Surrogate-model predictions

formula, system, theory, long-range migration barrier [eV]
SiC, "As on the C site paired with a C vacancy in the 0 charge state, 4H", ML-predicted r2SCAN, 4.08